Machine-learning estimates, not calculations

Ir2Si(001) on a ThRh3(100) substrate by surrogate r²SCAN+rVV10 -> work of separation per unit area 4.45 J m-2
Fd-3m C(110) on F-43m YNiBi(100) by surrogate r²SCAN+rVV10 -> work of separation per unit area 2.73 J m-2